Properties predicted by machine learning for real and hypothetical materials (not calculations).

1. LiTlBr4 (I-4): ML-r2SCAN+rVV10 electron effective mass 0.6 m₀